Machine-learning estimates, not calculations

| crystal | space group | case | method | remark | result |
|---|---|---|---|---|---|
| beta-Ga2O3 | C2/m, no. 12 | carbon–iron complex (C_i–Fe_i) | ML-predicted HSE | - | association energy for C_i⁰ + Fe_i⁰ ⇌ (C_i-Fe_i)⁰ (energy cost of separating the pair) 0.63 eV |
| diamond (C) | - | lithium–nickel complex (Li_i–Ni_i) | ML-estimated HSE | - | association energy for EF at the VBM (energy cost of separating the pair) -0.71 eV |
| GaN | - | phosphorus–vacancy complex (PGa–VN) | surrogate HSE | shallow levels aren't counted | (+/0) thermodynamic transition level above the valence band edge 2.97 eV |
| tungstenite (WS2) | P63/mmc, no. 194 | cadmium–nickel complex (Cd_W–Ni_i) | ML-estimated HSE | - | association energy for Cd_W²⁻ + Ni_i⁺ ⇌ (Cd_W-Ni_i)⁻ (energy cost of separating the pair) 1.25 eV |
| α-Al2O3 | R-3c, no. 167 | carbon–lithium complex (CAl–LiAl) | estimated HSE | - | association energy for C_Al⁺ + Li_Al⁻ ⇌ (C_Al-Li_Al)⁰ (energy cost of separating the pair) 1.65 eV |
| bixbyite In2O3 | - | Ni_i migration, neutral | estimated HSE | - | migration barrier 0.82 eV |
| zinc-blende SiC | - | aluminum–lithium complex (Al_Si–Li_i) | ML-predicted HSE | - | association energy for EF at the CBM (energy cost of separating the pair) 0.66 eV |
| ZrHfO4 | Pc, no. 7 | aluminum–beryllium complex (Al_Zr–Be_i), ordered alloy phase | ML-predicted HSE | shallow levels aren't counted | (+/-) thermodynamic transition level below the conduction band edge 0.83 eV |
| quartz (SiO2) | P3221, no. 154 | sulfur–fluorine complex (S_O–F_i) | estimated HSE | shallow levels aren't counted | (+/0) thermodynamic transition level below the conduction band edge 4.98 eV |
| garnet Al5Y3O12 | - | vacancy-mediated tellurium diffusion on the oxygen sublattice, +2 charge state | estimated HSE | - | migration barrier 2.57 eV |
| BN | F-43m | Be on B's site next to interstitial vanadium (V, which isn't a vacancy) | ML-HSE | - | association energy for neutral pair from neutral constituents (energy cost of separating the pair) 5.89 eV |
| ZrSiO4 | I41/amd | Sr on Si's site next to W on Si's site | surrogate HSE | shallow levels aren't counted | (+/0) thermodynamic transition level above the valence band edge 1.64 eV |
| zinc-blende SiGe | F-43m | K on Ge's site next to a vacancy of Ge, an ordered alloy | estimated HSE | - | association energy for K_Ge⁺ + V_Ge⁰ ⇌ (K_Ge-V_Ge)⁺ (energy cost of separating the pair) 2.37 eV |
| ZnGaInO4 | P2/m, no. 10 | calcium–vacancy complex (CaIn–VGa), ordered alloy phase | surrogate HSE | - | association energy for neutral pair from neutral constituents (energy cost of separating the pair) 0.98 eV |
| monoclinic HfO2 | P21/c | Se on O's site next to Sr on Hf's site | ML-estimated HSE | - | association energy for Se_O²⁺ + Sr_Hf²⁻ ⇌ (Se_O-Sr_Hf)⁰ (energy cost of separating the pair) 1.71 eV |
| tetragonal SrTiO3 | I4/mcm | Zn on Ti's site next to interstitial C | ML-HSE | shallow levels aren't counted | (2+/0) thermodynamic transition level below the conduction band edge 1.17 eV |